These calculated values have been blurred a little, so none is exact

Compound	Space group	Case	Theory	Remark	Result
bulk 2H-WSe2	-	P on the Se sublattice adjacent to a vacancy left by a missing W atom	approximate HSE06	P_Se–v_W can rearrange into a lower defect	reaction energy gain for P_Se(-1) + v_W(-1) → P_Se–v_W(-2) 0.3 eV
α-quartz SiO2	P3221	nearest-neighbour configuration of C substituting for O and the Cu interstitial	approximate HSE06	-	binding energy (positive if they attract) (C_O(0) + Cu_i(+1) → C_O–Cu_i(+1)) 1.04 eV
β-Ga2O3	-	N_O-H_i pair	approximate HSE06	-	equilibrium binding energy at mid-gap 1.19 eV
4H-SiC	-	Ge atom occupying a Si site next to substitutional O on the C sublattice	approximate HSE06	-	binding energy (positive if they attract) (between neutral defects) 0.52 eV
α-Al2O3	-	N on O's site next to Zn on Al's site	approximate HSE06	the host may rearrange around N_O–Zn_Al(+3)	complex binding energy for total charge +3 2.01 eV
wurtzite GaN	-	complex of a missing N atom and a H atom at an interstitial site	approximate HSE06	-	binding energy (positive if they attract) (v_N(+1) + H_i(-1) → v_N–H_i(0)) 1.82 eV
ferroelectric orthorhombic HfO2	-	first-neighbour pair formed by H at an interstitial site and the Mg-on-Hf substitution	approximate HSE06	-	binding energy (positive if they attract) (Mg_Hf(-2) + H_i(+1) → Mg_Hf–H_i(-1)) 0.53 eV
orthorhombic Si2N2O	-	oxygen atom occupying a nitrogen site paired with a missing silicon atom	approximate HSE06	O_N–v_Si(-3) may not be converged; O_N–v_Si can rearrange into a lower defect; v_Si(-4) may not be converged; v_Si can rearrange into a lower defect	binding energy associated with O_N(+1) + v_Si(-4) → O_N–v_Si(-3) 5.49 eV